Formula; Space group; Theory; Poisson ratio
Mn4Ge2O; I4/mmm, tetragonal; ML-r²SCAN; 0.286
Ti6Nb5Cu; Immm, orthorhombic; ML-r²SCAN; 0.407
BaRaBi8Br4O12; I4/mmm, tetragonal; ML-r²SCAN+rVV10; 0.280
Mo5Ir; Cmm2, orthorhombic; ML-r²SCAN; 0.306
SmNbTeO5(TeO3); Pca21, orthorhombic; ML-r²SCAN; 0.240
GaTi2C3; Immm, orthorhombic; ML-r²SCAN; 0.248
Mn(SO2)2(AsF6)2; Fdd2, orthorhombic; ML-r²SCAN+U; 0.298
BaSi2O5; Pnma; ML-r²SCAN; 0.281